{"compound": "YCo4Zn", "space_group": "F-43m", "system": "(331) slab", "method": "ML-r²SCAN", "surface energy [J/m²]": 1.76}